Values estimated by a neural network.

When MoSi2N4 monolayer on a Sb (01-12) electrode is calculated with ML-r²SCAN+rVV10, the unrelaxed work of separation is 0.31 J/m². We ran ML-r²SCAN+rVV10 on MoTe2 monolayer on a Pb (111) electrode and found that its unrelaxed work of separation is 0.43 J/m². We ran ML-r²SCAN+rVV10 on ZrS2 monolayer on a Rh (111) electrode and found that its unrelaxed work of separation is 1.92 J/m². We ran ML-r²SCAN+rVV10 on α-In2Se3 monolayer (tetrahedral In down) on an Au (111) electrode and found that its unrelaxed work of separation is 0.51 J/m². We ran ML-r²SCAN+rVV10 on WS2 monolayer on an As (0001) electrode and found that its unrelaxed work of separation is 0.27 J/m². We ran ML-r²SCAN+rVV10 on GeSe monolayer on a Nb (110) electrode and found that its unrelaxed work of separation is 4.53 J/m². We ran ML-r²SCAN+rVV10 on monolayer GaS on ZrSiTe and found that its unrelaxed work of separation is 0.24 J/m². When WS2 monolayer on a NiAl (110) electrode is calculated with ML-r²SCAN+rVV10, the unrelaxed work of separation is 0.58 J/m².